Machine-learning estimates, not calculations

Task: estimate the ML-r2SCAN+rVV10 result for a L12 NbRh3 (111)/rhombohedral GaF3 (0001) junction (remark: this method failed a lab check: work of separation).
Answer: interfacial work of separation 2.03 J m⁻²

Q: What does ML-r2SCAN+rVV10 give for a hexagonal YCu5 (10-10)/orthorhombic ScSi (001) junction?
A: The interfacial work of separation is 2.61 J m⁻².

Q: What does ML-r2SCAN+rVV10 give for a cubic Ca (110)/monoclinic Ni3Sn4 (100) junction?
A: The interfacial work of separation is 2.18 J m⁻².

Task: estimate the ML-r2SCAN+rVV10 result for a cubic HfB12 (100)/cubic ZrN (100) junction.
Answer: interfacial work of separation 2.93 J m⁻²

Task: estimate the ML-r2SCAN+rVV10 result for P212121 BaSiO3(001) on I41/amd TiO2(101).
Answer: interfacial work of separation 0.77 J m⁻²

Task: estimate the ML-r2SCAN+rVV10 result for an orthorhombic Pd3S (001)/cubic Cs2TeCl6 (110) junction (remark: this method failed a lab check: work of separation).
Answer: interfacial work of separation 0.4 J m⁻²

Q: What does ML-r2SCAN+rVV10 give for an oP10-CrB4 (101)/cubic MgSe (100) junction (remark: this method failed a lab check: work of separation)?
A: The interfacial work of separation is 1.09 J m⁻².

Q: What does ML-r2SCAN+rVV10 give for P-3m1 ZrTe2(0001) on P6222 NbGe2(10-10)?
A: The interfacial work of separation is 1.1 J m⁻².

Q: What does ML-r2SCAN+rVV10 give for a cubic LaSe (100)/hexagonal LaZn5 (10-10) junction?
A: The interfacial work of separation is 1.35 J m⁻².

Q: What does ML-r2SCAN+rVV10 give for a C15 ScNi2 (110)/cubic Mo3Ga (110) junction?
A: The interfacial work of separation is 5.76 J m⁻².

Q: What does ML-r2SCAN+rVV10 give for a cubic YPd3 (110)/orthorhombic SrZrO3 (010) junction (remark: this method failed a lab check: work of separation)?
A: The interfacial work of separation is 1.83 J m⁻².

Task: estimate the ML-r2SCAN+rVV10 result for Na(110) on NiGe(111) (MnP structure) (remark: this method has passed no lab check, and failed one on pairs that react).
Answer: interfacial work of separation 1.3 J m⁻²

Q: What does ML-r2SCAN+rVV10 give for Im-3m W(110) on Fm-3m Co2MnGa(111)?
A: The interfacial work of separation is 5.34 J m⁻².

Q: What does ML-r2SCAN+rVV10 give for Fm-3m LaTe(100) on Fm-3m CaS(100) (remark: this method failed a lab check: work of separation)?
A: The interfacial work of separation is 0.45 J m⁻².

Q: What does ML-r2SCAN+rVV10 give for a hexagonal Ti2InN (0001)/tetragonal Sn (101) junction?
A: The interfacial work of separation is 3.39 J m⁻².

Task: estimate the ML-r2SCAN+rVV10 result for a monoclinic CoGe (110)/orthorhombic PbBr2 (001) junction (remark: this method failed a lab check: work of separation).
Answer: interfacial work of separation 0.68 J m⁻²